Approximate values: calculated results with some random noise added.

Q: What is the approximate r2SCAN grain boundary segregation free energy for the Ti impurity in Ag at T = 450 K? A: 0.02 eV.
Next is S in Pt at 850 K, where approximate r2SCAN puts the grain boundary segregation free energy at about -1.17 eV.
In approximate r2SCAN, the grain boundary segregation free energy associated with Co in Ti at 500 K is about -0.79 eV.
We consider the H impurity in Ag at T = 400 K, for which the approximate r2SCAN grain boundary segregation free energy is about 0.1 eV.
Question: For the Cr impurity in Ru at T = 450 K, what is the grain boundary segregation free energy in approximate r2SCAN? Answer: -0.2 eV.
With exchange and correlation described by approximate r2SCAN, the grain boundary segregation free energy for the Te impurity in Ag at T = 800 K is about -0.3 eV.
For the In impurity in Cu at T = 650 K, the grain boundary segregation free energy expected from approximate r2SCAN is about -0.8 eV.
The entry for the B impurity in Mo at T = 600 K records the approximate r2SCAN grain boundary segregation free energy as -3.34 eV.
The short answer is that the approximate r2SCAN grain boundary segregation free energy for the Mg impurity in Ta at T = 850 K is -0.3 eV.
Result for Rh in Ta at 400 K, approximate r2SCAN level, grain boundary segregation free energy: -0.31 eV.
Note that the approximate r2SCAN grain boundary segregation free energy for the Si impurity in Au at T = 750 K is about -0.68 eV.
With approximate r2SCAN, the grain boundary segregation free energy for Fe dissolved in Co (hcp) at 500 K is about -0.2 eV.
Modelling the Cl impurity in Rh at T = 650 K with approximate r2SCAN, one finds that the grain boundary segregation free energy is about -1.6 eV.
If you need the grain boundary segregation free energy for the Tl impurity in Ru at T = 450 K, approximate r2SCAN gives -1.1 eV.
The entry for the Zr impurity in Ta at T = 700 K records the approximate r2SCAN grain boundary segregation free energy as about -0.40 eV.
